# Output of a DFT surrogate (not simulated directly)

Ce2BaSi2S8 (space group Cc) | ML-r²SCAN+rVV10 | distance to the next valence band of its spin 0.000 eV
Ac2CuTeWO9 (space group Pm) | ML-DFT-r2SCAN | distance to the next valence band of its spin 0.152 eV